LaNaS2 (P3m1, #156); ML-r2SCAN; effective hole mass parallel to the ab plane 3.03 m0
HfH6P8O5 (P2_1/m, #11); ML-r2SCAN+rVV10; average acoustic velocity 2.28 km/s
Mg4PSe2Br (P2/m, #10); ML-r2SCAN; r2SCAN band gap without spin-orbit coupling 2.16 eV
Cs2AgPO4 (Cmc2_1, #36); ML-r2SCAN shifted to the HSE06 gap; η_max of an ideal 0.5 μm thick solar cell (direct transitions only) 0.0 %